# Output of a DFT surrogate for possibly hypothetical materials (not first-principles results)

amorphous C63Si21N16 at 2.219 g/cm³
functional: ML-r2SCAN+rVV10
remark: a learned potential made the glass
elastic modulus (E): 180 GPa

amorphous Zn59Si30B11 oxide
functional: ML-r2SCAN+rVV10
remark: a learned potential made the glass
elastic modulus (E): 76 GPa